Surrogate-model predictions

Crystal & Theory & Remark & Work of separation [J/m²] \\
\hline
P-3m1 SiTe2(10-10) on Fd-3m MgSc2S4(110) & ML-estimated r2SCAN+rVV10 & this method failed a lab check: work of separation & 0.37 \\
film of PdCoO2(01-12) on ScB2(11-20) & ML-estimated r2SCAN+rVV10 & - & 3.09 \\
film of CuAl2(101) on TiIr3(111) & ML-estimated r2SCAN+rVV10 & - & 4.36 \\
P63/mmc Ru(10-11) on P63/mmc PtSb(10-10) & ML-estimated r2SCAN+rVV10 & - & 2.72 \\
film of CaZnF4(001) on tetragonal HfO2(001) & ML-estimated r2SCAN+rVV10 & - & 2.27 \\
Pm-3m AuZn(110) on Fm-3m Cu(110) & ML-estimated r2SCAN+rVV10 & - & 2.92 \\
film of Ir(111) on RbO(011) & ML-estimated r2SCAN+rVV10 & this method failed a lab check: work of separation & 0.76 \\
film of NaBiO3(0001) on SrCu2O2(100) & ML-estimated r2SCAN+rVV10 & - & 1.15 \\